Formula & Symmetry & Functional & Bulk modulus B [GPa] \\
\hline
MgGa4Sb4S & R3m & ML-r²SCAN & 53 \\
Sr2CoPd3Sn4 & P-4m2 & ML-r²SCAN & 77 \\
Ag2TeBr6 & P-31m, #162 & ML-r²SCAN+rVV10 & 22 \\
BaPdSb2 & Pnma, #62 & ML-r²SCAN+rVV10 & 55 \\
LiBS2 & Pna2_1, #33 & ML-r²SCAN & 71 \\
Ra3HfScCu7S10 & Ima2, #46 & ML-r²SCAN+rVV10 & 59 \\
NH4SnBr3 & Pnma, #62 & ML-r²SCAN+rVV10 & 16 \\
BaAgAu4Sn2 & R-3m & ML-r²SCAN & 65 \\
TiRuGa & I4/mmm, #139 & ML-r²SCAN & 176 \\
WSi2O7 & C2, #5 & ML-r²SCAN+rVV10 & 64 \\
Ca4Pt3Si & Pmm2, #25 & ML-r²SCAN & 61 \\
Ba3MgGa2Co2Ni4 & P-42m & ML-r²SCAN & 43 \\